Surrogate-model predictions

Task: estimate the ML-estimated HSE06 result for N occupying one C site directly beside Pt on the Si sublattice in 4H-SiC (P63mc).
Answer: binding energy (Fermi level at the valence band's top) 0.18 eV

Task: estimate the estimated HSE06 result for Pd on the Si site paired with a Li interstitial in diamond cubic Si.
Answer: neutral-state association energy 0.97 eV

Q: What does surrogate HSE06 give for Y on the Al sublattice with substitutional Sb on the Al site as its nearest neighbour in θ-Al2O3?
A: The energy released by the reaction Sb_Al(-2) + Y_Al(0) → Sb_Al–Y_Al(-2) is 0.55 eV.

Q: What does ML-predicted HSE06 give for the Lu_Al-N_As complex in zinc-blende AlAs?
A: The fixed-charge binding energy (q = 0) is 0.61 eV.

Task: estimate the ML-predicted HSE06 result for a nearest-neighbor pair of interstitial N and substitutional Ba on the Ga sublattice in wurtzite GaN.
Answer: pair binding energy for a Fermi level at the conduction band's bottom -0.26 eV

Q: What does surrogate HSE06 give for a single Co interstitial next to O substituting for Te in zinc-blende CdTe (remark: shallow levels aren't counted)?
A: The +2/+1 level, VBM-referenced is 0.22 eV.

Q: What does ML-HSE06 give for the V_Ge-Cu_i complex in diamond-cubic Ge (Fd-3m)?
A: The binding energy (positive if they attract) (v_Ge(-2) + Cu_i(+1) → v_Ge–Cu_i(-1)) is 1.35 eV.

Q: What does ML-predicted HSE06 give for a nearest-neighbor pair of interstitial O and an extra, interstitial Cu atom in monoclinic HfO2 (P21/c)?
A: The binding energy (positive if they attract) (Cu_i(-1) + O_i(-2) → Cu_i–O_i(-3)) is 0.13 eV.

Task: estimate the estimated HSE06 result for the nearest-neighbour pair of Nb occupying one Ga site and a single Li atom replacing Zn in InGaZnO4 (P2/m) (an ordered alloy).
Answer: binding energy for Li_Zn(-1) + Nb_Ga(+2) → Li_Zn–Nb_Ga(+1) 0.88 eV

Q: What does surrogate HSE06 give for a complex of Ba substituting for Ga and S on the O site in β-Ga2O3 (remark: shallow levels aren't counted)?
A: The location of ε(+4/+3) above the valence band edge is 0.86 eV.

Task: estimate the ML-estimated HSE06 result for one Be atom in an interstitial position paired with the Ca_Zr substitutional defect at nearest-neighbour distance in Hf0.5Zr0.5O2 in hafnia's polar orthorhombic form, with Hf and Zr in alternate (001) planes (remark: shallow levels aren't counted).
Answer: 0/-2 thermodynamic level below the CBM 0.83 eV

Task: estimate the ML-HSE06 result for the nearest-neighbour configuration of the C-on-In substitution and an interstitial H atom in bixbyite In2O3.
Answer: neutral binding energy 1.32 eV